Surrogate-model predictions

P63/m LaBr3(10-10) on R-3c InF3(01-12) by surrogate r²SCAN+rVV10 => work of separation 0.51 J/m²
SrSn(001) (Cmcm) covered by TiN(100) (Fm-3m) by surrogate r²SCAN+rVV10 => work of separation 0.86 J/m²
SrSe(100) (Fm-3m) covered by ErMg(111) (Pm-3m) by surrogate r²SCAN+rVV10 (remark: this method failed a lab check: work of separation) => work of separation 1 J/m²
GeTe(111) (Fm-3m) covered by YSb(100) (Fm-3m) by surrogate r²SCAN+rVV10 (remark: this method failed a lab check: work of separation) => work of separation 0.62 J/m²
MgSiAs<sub>2</sub>(110) (I-42d) covered by Al(110) (Fm-3m) by surrogate r²SCAN+rVV10 (remark: this method failed a lab check: work of separation) => work of separation 1.03 J/m²
Dy<sub>2</sub>O<sub>2</sub>Te(101) (I4/mmm) covered by YCu<sub>5</sub>(11-21) (P6/mmm) by surrogate r²SCAN+rVV10 (remark: this method failed a lab check: work of separation) => work of separation 1.58 J/m²
Si(111) (Fd-3m) covered by SrBiO<sub>3</sub>(011) (P2<sub>1</sub>/c) by surrogate r²SCAN+rVV10 => work of separation 2.09 J/m²
MgTiO<sub>3</sub>(0001) (R-3) covered by FeSn(0001) (P6/mmm) by surrogate r²SCAN+rVV10 (remark: this method failed a lab check: work of separation) => work of separation 0.7 J/m²
P63/mmc Cd(10-11) on Fm-3m Pt(100) by surrogate r²SCAN+rVV10 => work of separation 3.74 J/m²
rhombohedral MoB2-structured MoB<sub>2</sub>(01−12) covered by La(001) by surrogate r²SCAN+rVV10 (remark: this method has passed no lab check, and failed one on pairs that react) => work of separation 3.07 J/m²
In(001) (I4/mmm) covered by FeNi(101) (P4/mmm) by surrogate r²SCAN+rVV10 => work of separation 2.28 J/m²
Co<sub>2</sub>MnAl(110) (Fm-3m) covered by SrTl(110) (Pm-3m) by surrogate r²SCAN+rVV10 => work of separation 2.31 J/m²
Cu<sub>3</sub>Ge(001) (Pmmn) covered by Ir<sub>2</sub>Si(100) (Pnma) by surrogate r²SCAN+rVV10 => work of separation 3.43 J/m²
Be(0001) (P6<sub>3</sub>/mmc) covered by Sc<sub>3</sub>InN(110) (Pm-3m) by surrogate r²SCAN+rVV10 => work of separation 2.09 J/m²
ZrSi<sub>2</sub>(001) (Cmcm) covered by LaRh<sub>2</sub>(100) (Fd-3m) by surrogate r²SCAN+rVV10 => work of separation 3.48 J/m²
Pd<sub>5</sub>B<sub>2</sub>(100) (C2/c) covered by MoO<sub>2</sub>(101) (P4<sub>2</sub>/mnm) by surrogate r²SCAN+rVV10 => work of separation 2.62 J/m²
R3m NiS(02-21) on Imma Ca3GeO(121) by surrogate r²SCAN+rVV10 (remark: this method failed a lab check: work of separation) => work of separation 1.78 J/m²
Sc<sub>2</sub>O<sub>3</sub>(110) (Ia-3) covered by Rb<sub>3</sub>AuO(110) (Pm-3m) by surrogate r²SCAN+rVV10 => work of separation 0.98 J/m²
Cr(110) on MoN-ended MoN(11−20) (δ-MoN structure) by surrogate r²SCAN+rVV10 (remark: this method has passed no lab check, and failed one on pairs that react) => work of separation 4.02 J/m²
ZrS<sub>3</sub>(001) (P2<sub>1</sub>/m) covered by PrAlO<sub>3</sub>(11-20) (R-3c) by surrogate r²SCAN+rVV10 => work of separation 0.53 J/m²
Ba<sub>2</sub>ZrS<sub>4</sub>(001) (I4/mmm) covered by Y<sub>2</sub>Ge<sub>2</sub>O<sub>7</sub>(001) (P4<sub>3</sub>2<sub>1</sub>2) by surrogate r²SCAN+rVV10 => work of separation 0.88 J/m²
AgAuF<sub>4</sub>(100) (I4/mcm) covered by Gd<sub>2</sub>BiO<sub>2</sub>(001) (I4/mmm) by surrogate r²SCAN+rVV10 (remark: this method failed a lab check: work of separation) => work of separation 5.88 J/m²
AlGaAs<sub>2</sub>(100) (P-4m2) [zincblende (110)] covered by MgO(100) (Fm-3m) by surrogate r²SCAN+rVV10 => work of separation 0.51 J/m²
LiNbO<sub>3</sub>(11-20) (R3c) covered by YSi(010) (Cmcm) by surrogate r²SCAN+rVV10 (remark: this method failed a lab check: work of separation) => work of separation 1.62 J/m²
Fm-3m NdSb(100) on I222 Ag2BaSnS4(001) by surrogate r²SCAN+rVV10 (remark: this method failed a lab check: work of separation) => work of separation 0.69 J/m²
Si-terminated caesium chloride-structured RuSi(111) covered by Al<sub>3</sub>Sc(111) by surrogate r²SCAN+rVV10 (remark: this method has passed no lab check, and failed one on pairs that react) => work of separation 2.57 J/m²
NbIr<sub>3</sub>(100) (Pm-3m) covered by WN(0001) (P-6m2) by surrogate r²SCAN+rVV10 => work of separation 6.48 J/m²
rock salt-structured KBr(001) covered by Al(111) by surrogate r²SCAN+rVV10 (remark: this method failed a lab check: a work of adhesion's change between two substrates) => work of separation 0.28 J/m²
CaI<sub>2</sub>(0001) (P-3m1) covered by ZrB<sub>2</sub>(10-11) (P6/mmm) by surrogate r²SCAN+rVV10 (remark: this method failed a lab check: work of separation) => work of separation 0.35 J/m²
Ta<sub>2</sub>B(001) (I4/mcm) covered by MgAu(100) (Pm-3m) by surrogate r²SCAN+rVV10 => work of separation 3.13 J/m²
Nb<sub>3</sub>B<sub>4</sub>(001) (Immm) covered by Ir<sub>2</sub>Si(010) (Pnma) by surrogate r²SCAN+rVV10 => work of separation 4.98 J/m²
NbAs<sub>2</sub>(001) (C2/m) covered by AuSn(10-11) (P6<sub>3</sub>/mmc) by surrogate r²SCAN+rVV10 => work of separation 2.03 J/m²